Crystal, Symmetry, Case, Theory, Remark, Result
In0.9375Ga0.0625As0.9375Sb0.0625/AlSb0.8125As0.1875 on a (001) GaSb substrate, -, -, ML-HSE06 with spin–orbit coupling, this method failed a lab check, hole barrier from the first layer into the second layer -0.04 eV
PO2, "R3m, no. 160", Mn_P, ML-HSE06, further charges may be stable, trap level Et − Ev (0/-1) 1.90 eV